Estimated by a model fitted to DFT

Within estimated r2SCAN+rVV10, a tetragonal SrS2(001)/spinel ZnCr2O4(100) junction is found to have a work of interfacial separation of 2.1 J/m2.
I4/mmm TiAl3(101) on P-6m2 LiPd(0001) was studied in estimated r2SCAN+rVV10, where its work of interfacial separation equals 3.7 J/m2.